Every entry in this file is a machine-learned estimate of what the listed functional would return, not a calculated or measured result. Some random noise has been added.

Evaluating the defect-defect binding energy for the nearest-neighbour pair of an interstitial Zn atom and Mg occupying one Ge site in SiGe, ordered as zinc blende (the real alloy is random) (remark: all defects neutral) with ML-HSE06 gives 2.2 eV.
In the case of the Au interstitial bound to a vacant site bordered by two P in substitutional positions in Si, the interstitial binding energy (relative to the existing neutral cluster and a distant neutral interstitial, positive if bound) from ML-HSE06 is 4.87 eV.
ML-HSE06 puts the defect-defect binding energy for a complex of substitutional Ag on the Ge site and substitutional Ta at nearest-neighbour separation in Ge (Fd-3m) (remark: all defects neutral) at 1.51 eV.
Estimated neutral-pair binding energy for one O atom in place of a host Si atom and N on the Si sublattice on neighbouring sites in SiGe, ordered as zinc blende (the real alloy is random) (ML-HSE06): 1.29 eV.
According to ML-HSE06, the neutral-interstitial binding energy for the complex formed when an extra Al atom between lattice sites joins the C4V complex in germanium equals about 5.9 eV.
Checked the ML-HSE06 pair binding energy (energy of the isolated neutral defects minus that of the neutral pair) for F on a host lattice site immediately neighbouring S on a host lattice site in silicon and got about 2.5 eV.
When Ru on a host lattice site directly beside substitutional Nb in silicon is treated with ML-HSE06, the association energy (energy released on pairing, with all species neutral) is 2.3 eV.
Question: For the Nb interstitial immediately neighbouring an extra Hf atom between lattice sites in SiGe, what is the neutral binding energy (referenced to the two isolated neutral defects, positive if pairing is favoured) in ML-HSE06? Answer: about 1.2 eV.
ML-HSE06 puts the association energy (energy released on pairing, with all species neutral) for Ti on the Si sublattice adjacent to a single Pd atom replacing Si in Si at about 1.30 eV.
We consider the Sc_Si substitutional defect immediately neighbouring a single F interstitial in SiGe (F-43m), for which the ML-HSE06 neutral-pair binding energy is 1.2 eV.
The predicted binding energy (neutral pair relative to its separate neutral parts, positive if bound) for one Zr atom in an interstitial position with the Ag_i defect as its nearest neighbour in Ge (Fd-3m), using ML-HSE06, is 0.8 eV.
ML-HSE06 predicts the defect binding energy (pair and separate parts all uncharged, positive means bound) for an extra B atom between lattice sites paired with an extra C atom between lattice sites at nearest-neighbour distance in germanium to be about 3.20 eV.
